Neural-network predictions for possibly hypothetical materials

triclinic BaCu2As2Se6 (space group P-1) was studied in ML-r2SCAN+rVV10, where its electron band mass equals 0.7 m_0.